{"formula": "cubic Si (111) with a hexagonal YCu5 (10-10) overlayer, lattice match 2", "xc": "ML-r2SCAN+rVV10", "remark": "this method failed a lab check", "work per unit area to separate the interface into two free surfaces [J m-2]": 3.00}
{"formula": "tetragonal LaScC2", "sg": "P4_2/mmc", "case": "(001) surface", "xc": "ML-r2SCAN+rVV10", "work function [eV]": 2.37}
{"formula": "InP channel with an a-Sc0.9P0.1O1.6 dielectric", "xc": "ML-r2SCAN with hybrid band edges", "remark": "a learned potential made the glass; this method failed a lab check", "CBO (Sc0.9P0.1O1.6 minus InP) [eV]": 2.87}
{"formula": "tetragonal Ca3SnPd2Au2", "sg": "P-4m2", "xc": "ML-r2SCAN meta-GGA", "formation energy from the elements [eV/atom]": -0.75}